Approximate values from a learned model for real and hypothetical materials

With ML-r2SCAN meta-GGA, we obtain for a (100)-oriented surface of MgSnO2 (space group #227) an ionization potential (IP) of 4.3 eV.

Calculations on amorphous N80B20 with ML-r2SCAN meta-GGA (remark: a learned potential made the glass) yield a mass density (ρ) of 2.8 g cm⁻³.